LaGa$_2$B (space group P6$_2$22, no. 180) by ML-DFT-r2SCAN → shear modulus G 60 GPa
LiAsHP$_3$O$_{10}$ (space group C2, no. 5) by ML-DFT-HSE06 → ion-clamped dielectric constant 2.70